Surrogate-model predictions

{"compound": "wurtzite AlN", "system": "(Sn_Al + Ta_Al) complex", "method": "ML-predicted HSE06", "remark": "shallow levels aren't counted", "donor level (+/0) above Ev [eV]": 3.84}